Estimates for ideal, clean interfaces

Compound & Theory & Remark & Result \\
\hline
LiGa(111) (Fd-3m) on Ge$_2$ON$_2$(110) (Cmc2$_1$) & ML-estimated r2SCAN+rVV10 & this method failed a lab check: work of separation & work of separation per unit area 2.32 J m-2 \\
SrCaSi(100) (Pnma) on Mg$_2$SiO$_4$(100) (Pnma) & ML-estimated r2SCAN+rVV10 & - & work of separation per unit area 1.4 J m-2 \\
I4/mcm Nb5Si3(100) on Cmcm ZrSi2(010) & ML-estimated r2SCAN+rVV10 & - & work of separation per unit area 4.37 J m-2 \\
Y$_5$Ge$_3$(10-10) (P6$_3$/mcm) on Ta$_3$B$_2$(110) (P4/mbm) & ML-estimated r2SCAN+rVV10 & - & work of separation per unit area 4.03 J m-2 \\
LiZn(110) (Fd-3m) on Ga$_2$O$_3$(0001) (R-3c) & ML-estimated r2SCAN+rVV10 & this method failed a lab check: work of separation & work of separation per unit area 1.99 J m-2 \\
N-terminated ε-TaN-type TaN(11−21)–Ce(001) interface & ML-estimated r2SCAN+rVV10 & this method has passed no lab check, and failed one on pairs that react & interface separation energy 3.52 J m-2 \\
P4/mmm TiAlN2(001) [rock salt (100)] on R-3m RbHoSe2(10-11) & ML-estimated r2SCAN+rVV10 & this method failed a lab check: work of separation & work of separation per unit area 0.65 J m-2 \\
Sb(01-15) (R-3m) on YZn(111) (Pm-3m) & ML-estimated r2SCAN+rVV10 & - & work of separation per unit area 2.51 J m-2 \\
P63/mmc Nb4AlC3(0001) on P31c Si3N4(10-10) & ML-estimated r2SCAN+rVV10 & this method failed a lab check: work of separation & work of separation per unit area 3.24 J m-2 \\
FeCo(110) (Pm-3m) on YSi(010) (Cmcm) & ML-estimated r2SCAN+rVV10 & - & work of separation per unit area 2.65 J m-2 \\
Fm-3m Ni(100) on P42/mnm CoGa3(001) & ML-estimated r2SCAN+rVV10 & - & work of separation per unit area 3.82 J m-2 \\
Sc$_5$Ge$_3$(10-10) (P6$_3$/mcm) on WC(10-10) (P-6m2) & ML-estimated r2SCAN+rVV10 & - & work of separation per unit area 3.64 J m-2 \\